Surrogate-model predictions

Task: estimate the ML-HSE06 result for a defect pair of substitutional titanium on the gallium site and a cobalt interstitial defect in wurtzite GaN (P63mc, hexagonal) (remark: shallow levels aren't counted).
Answer: E(+3/+2) - E_VBM 0.79 eV

Task: estimate the ML-predicted HSE06 result for a defect pair of substitutional strontium on the hafnium site and a cobalt interstitial defect in monoclinic HfO2 (P21/c, monoclinic) (remark: shallow levels aren't counted).
Answer: E(+3/+1) - E_VBM 0.46 eV

Q: What does ML-estimated HSE06 give for a defect pair of substitutional tin on the silicon site and a carbon interstitial defect in quartz (SiO2) (P3221, trigonal) (remark: shallow levels aren't counted)?
A: The E(+2/+1) - E_VBM is 2.08 eV.

Q: What does ML-estimated HSE06 give for a defect pair of substitutional indium on the aluminum site and substitutional silicon on the aluminum site in alpha-Al2O3 (R-3c, rhombohedral)?
A: The pair binding energy (energy released on pairing) for neutral defects is 0.51 eV.

Q: What does ML-predicted HSE06 give for Al on Si's site next to N on C's site in 4H-SiC (P63mc)?
A: The pair binding energy (energy released on pairing) for (Al_Si–N_C)^× formed from Al_Si′ + N_C^• is 0.96 eV.

Q: What does ML-estimated HSE06 give for Ni migration by the interstitial mechanism in ZrO2 (P21/c) (monoclinic, charge +3)?
A: The migration barrier is 3.08 eV.

Task: estimate the estimated HSE06 result for Al on Si's site next to Zn on Si's site in diamond cubic Si (Fd-3m).
Answer: pair binding energy (energy released on pairing) for (Al_Si–Zn_Si)′ formed from Al_Si′ + Zn_Si^× 0.89 eV

Q: What does ML-predicted HSE06 give for a defect pair of substitutional cadmium on the gallium site and an oxygen self-interstitial in monoclinic Ga2O3 (remark: shallow levels aren't counted)?
A: The E(-1/-3) - E_VBM is 3.59 eV.

Q: What does estimated HSE06 give for Ca on Hf's site next to Ti on Hf's site in HfZrO4 (Pc) (an ordered alloy)?
A: The pair binding energy (energy released on pairing) for (Ca_Hf–Ti_Hf)′′′′ formed from Ca_Hf′′ + Ti_Hf′′ is -0.57 eV.

Task: estimate the ML-HSE06 result for Te_i diffusion in anatase TiO2 (+2 charge state).
Answer: migration barrier 1.16 eV

Task: estimate the surrogate HSE06 result for a defect pair of substitutional barium on the indium site and substitutional lanthanum on the indium site in cubic In2O3.
Answer: pair binding energy (energy released on pairing) for (Ba_In–La_In)^• formed from Ba_In^• + La_In^× 0.34 eV

Task: estimate the estimated HSE06 result for a defect pair of substitutional lutetium on the indium site and a fluorine interstitial defect in InGaZnO4 (P2/m, monoclinic) (ordered alloy) (remark: shallow levels aren't counted).
Answer: E(+1/0) - E_VBM 0.41 eV

Q: What does ML-predicted HSE06 give for C on Te's site next to Zn on Cd's site in zinc-blende CdTe (F-43m)?
A: The pair binding energy (energy released on pairing) for (C_Te–Zn_Cd)^× formed from C_Te^× + Zn_Cd^× is 0.1 eV.

Task: estimate the surrogate HSE06 result for a defect pair of bismuth on a lattice site and a chlorine interstitial defect in diamond-cubic Ge (remark: shallow levels aren't counted).
Answer: E(+2/+1) - E_VBM 0.33 eV

Task: estimate the ML-r2SCAN result for Pd_i diffusion in zinc-blende AlAs (neutral).
Answer: migration barrier 0.44 eV

Task: estimate the estimated HSE06 result for a defect pair of substitutional arsenic on the indium site and substitutional yttrium on the indium site in zinc-blende InP (remark: shallow levels aren't counted).
Answer: E(+2/+1) - E_VBM 0.58 eV